Machine-learning estimates, not calculations

estimated r²SCAN+rVV10 run on Pm-3m TbHg(110) on I4/mcm Co2B(110) finished: work of separation = 3.5 J/m²